Li₂SrSnO₄ in R3m
functional: ML-r2SCAN meta-GGA
largest thickness coupling k2: 7.2 %

beta-SrNH, Ni dopant on a Sr site (Ni_Sr), in the growth that favours it most
functional: ML-r2SCAN with HSE06 band edges
remark: further charges may be stable
formation energy with Fermi level at valence band top (charge +2): 1.4 eV

Sc₂Se₂S in P-3m1
functional: ML-HSE06 hybrid DFT
refractive index: 2.7

Ca₃C₃Se in P-6m2, at 300 K
functional: ML-r2SCAN meta-GGA
median speed (heat carriers): 2.9 km/s